a-Se-Si-Sb (25 at.% Si and 5 at.% Sb, balance Se) by an ML model of a learned potential → dens. 3.4 g/cm³
a-SiTaON (31.2 at.% Si, 3.9 at.% Ta, 50.6 at.% O and 14.3 at.% N) by an ML model of a learned potential → dens. 3.1 g/cm³